{"compound": "PdPtSiMg", "space_group": "#99", "method": "ML-r²SCAN", "bare intraband plasma frequency ħω_p [eV]": 6.07}